Output of a DFT surrogate for real and hypothetical materials (not simulated directly)

Calculations on a Ge2MoN4(10-10) slab [P63/mmc] with ML-r²SCAN+rVV10 yield an E_surf of 2.7 J m-2.
Calculations on a ferroelectric sodium nitrite(1 0 0) slab with ML-r²SCAN+rVV10 yield an E_surf of 0.3 J m-2.
Calculations on GdCo2GeN [Cmcm] with ML-r²SCAN+rVV10 yield a predicted bandgap energy of 0.0 eV.
With ML-RPBE, we obtain for the (111) surface of ZrAg6Sc2 [P4/mmm] a ΔE_COOH* (RPBE) of -1.8 eV.
Calculations on a RuBe2(1 0 0) slab [Fd-3m] with ML-r2SCAN yield an electron work function of 4.5 eV.
With ML-r2SCAN, we obtain for Mg2CdS3 [Imm2] a modulus of rigidity (G) of 20 GPa.
Calculations on the interface between crystalline Tc3Y and a-Al2O3 with ML-r2SCAN (remark: a learned potential made the glass) yield a work per unit area to separate the interface without relaxation of 3.4 J m-2.
With an ML model of the study of adsorption in HSE06+D4 (starting from r²SCAN's structures), we obtain for a TaRh(01-117) slab [R-3m] a ΔE_H* (HSE06+D4) of -1.1 eV.
With ML-r2SCAN, we obtain for a Sr8Al3O12(-1 1 1) slab [P1] an E_surf of 0.8 J m-2.
Calculations on a sulfur-on-cadmium antisite (S_Cd) in ordered Cd0.5Zn0.5S [Pna21] with ML-r²SCAN with HSE06 band edges (remark: further charges may be stable) yield a (-/0) CTL above the VBM of 1.8 eV.
With ML-r2SCAN, we obtain for Sc8Ru2Ga [Imm2] a modulus of rigidity (G) of 32 GPa.
With ML-HSE06+SOC, we obtain for the ZnTe0.5625S0.4375–Al0.625Ga0.375As0.9375Sb0.0625 heterointerface on a (001) In0.25Ga0.75P substrate (remark: this method failed a lab check) a conduction band offset (Al0.625Ga0.375As0.9375Sb0.0625 relative to ZnS0.4375Te0.5625) of -0.2 eV.